A fitted model's guesses for known or invented materials (not simulated directly)

crystal, theory, remark, conduction band offset (second layer relative to the first layer) [eV]
Zn0.75Mg0.25O/Ga0.625Al0.375N on GaN(0001), ML-HSE06 with spin–orbit coupling, this method failed a lab check, 0.45
CdTe/Hg0.5625Zn0.4375S0.375Te0.625 on CdSe0.625Te0.375(110), ML-HSE06 with spin–orbit coupling, this method failed a lab check, -1.01
GaAs/Al0.625Ga0.375As0.75Sb0.25 on Zn0.75Cd0.25Se(001), ML-HSE06 with spin–orbit coupling, this method failed a lab check, 0.51
GaP0.5625As0.4375/Ga0.4375Al0.5625As on Al0.25Ga0.75As(001), ML-HSE06 with spin–orbit coupling, this method failed a lab check, 0.09